Surrogate-model predictions

ML-predicted r²SCAN+rVV10 gives a MoN (10-10) (P6_3mc)/Ba2Nb5O9 (001) (P4/mmm) junction a work of separation of 2.07 J/m².
ML-predicted r²SCAN+rVV10 gives a Mg (10-10) (P6_3/mmc)/Cs2GeF6 (111) (Fm-3m) junction (remark: this method failed a lab check: work of separation) a work of separation of 0.27 J/m².
ML-predicted r²SCAN+rVV10 gives a Ru (0001) (P6_3/mmc)/MgGeP2 (100) (I-42d) junction (remark: this method failed a lab check: work of separation) a work of separation of 2.99 J/m².
ML-predicted r²SCAN+rVV10 gives Pm-3m LaZn(110) on Fm-3m CeO2(110) (remark: this method failed a lab check: work of separation) a work of separation of 2.81 J/m².